Values estimated by a neural network for possibly hypothetical materials (not calculations):

[ML-r2SCAN meta-GGA] tetragonal Al2PdAg in P4/mmm, No. 123: least unscreened plasma energy over polarisations = 7.24 eV
[ML-r2SCAN meta-GGA] orthorhombic RhRu5Y6 in Immm, No. 71: least unscreened plasma energy over polarisations = 5.90 eV
[ML-r2SCAN meta-GGA] orthorhombic Ga3Cr4Al3SiCl in Fmmm, No. 69: least unscreened plasma energy over polarisations = 1.22 eV
[ML-r2SCAN meta-GGA] SrMg3Ge2 in P63/mmc: least unscreened plasma energy over polarisations = 1.40 eV
[ML-r2SCAN meta-GGA] orthorhombic Au3Ca2B4Si2 in Cmmm, No. 65: least unscreened plasma energy over polarisations = 2.84 eV
[ML-r²SCAN+rVV10] orthorhombic Nd4Se3C in Cmmm, No. 65: least unscreened plasma energy over polarisations = 2.78 eV
[ML-r2SCAN meta-GGA] orthorhombic PdZnLa2Ge4 in Amm2, No. 38: least unscreened plasma energy over polarisations = 2.37 eV
[ML-r²SCAN+rVV10] rhombohedral Bi5Sn4In6Ca in R-3m, No. 166: least unscreened plasma energy over polarisations = 3.50 eV